Surrogate-model predictions

crystal & method & separation work [J/m2] \\
\hline
MgTa$_2$O$_6$ (101)/ZnO$_2$H$_2$ (001) interface & ML-r²SCAN+rVV10 & 1.51 \\